Estimated by a model fitted to DFT

## 2H-WS2 (space group P63/mmc), complex of substitutional Se on the S site and La at a site normally held by W at nearest-neighbour separation
surrogate HSE06 results
remark: shallow levels aren't counted
+1/0 charge-state transition energy above the VBM: 0.12 eV

## bulk 2H-WSe2, Ge on W's site next to interstitial Fe
estimated HSE06 results
binding energy (positive if they attract) (Fermi level at the valence band's top): 0.71 eV